Li (110)/HfSi (111) was studied in ML-r2SCAN+rVV10 (remark: this method failed a lab check), where its separation work equals 1.87 J/m².